Machine-learning estimates, not calculations

β-Mo$_{2}$N(001) on rock-salt KI(110)
functional: estimated r²SCAN+rVV10
remark: this method failed a lab check: work of separation
work of separation: 0.46 J/m²

half-Heusler YPtSb(100) on cubic antiperovskite Ca$_{3}$PN(100)
functional: estimated r²SCAN+rVV10
work of separation: 1.48 J/m²

rhombohedral Bi(0001) on hexagonal Sr$_{3}$GaN$_{3}$(0001)
functional: estimated r²SCAN+rVV10
remark: this method failed a lab check: work of separation
work of separation: 0.59 J/m²

I4/mmm Gd2BiO2(103) on Pnma PtGe(001)
functional: estimated r²SCAN+rVV10
work of separation: 1.15 J/m²

Fm-3m Cu(110) on R-3m HgIn(10-14)
functional: estimated r²SCAN+rVV10
work of separation: 2.18 J/m²

P4/mmm TiAl(110) on Im-3m Nb(111)
functional: estimated r²SCAN+rVV10
work of separation: 3.39 J/m²

TiAl(101) on RhSi(110) (FeSi structure)
functional: estimated r²SCAN+rVV10
remark: this method has passed no lab check, and failed one on pairs that react
work of separation: 3.26 J/m²

cubic ScSb(100) on hexagonal SrIn$_{2}$P$_{2}$(0001)
functional: estimated r²SCAN+rVV10
remark: this method failed a lab check: work of separation
work of separation: 1.23 J/m²

Zr(0001)/Zr-terminated 211 MAX-type Zr$_{2}$SnC(0001)
functional: estimated r²SCAN+rVV10
remark: this method has passed no lab check, and failed one on pairs that react
work of separation: 3.48 J/m²

hexagonal Be(0001) on orthorhombic LaRh(001)
functional: estimated r²SCAN+rVV10
work of separation: 2.59 J/m²

orthorhombic Ca$_{3}$GeO(011) on trigonal MgCl$_{2}$(0001)
functional: estimated r²SCAN+rVV10
work of separation: 0.27 J/m²

Ni(001)/orthorhombic perovskite-type LaInO$_{3}$(001)
functional: estimated r²SCAN+rVV10
remark: this method failed a lab check: a work of adhesion's change between two substrates
work of separation: 2.1 J/m²